| compound | space group | theory | optical birefringence at 589 nm |
|---|---|---|---|
| La3VO5(OH)3 | Fdd2 | ML-r2SCAN+U shifted to the HSE06 gap | 0.029 |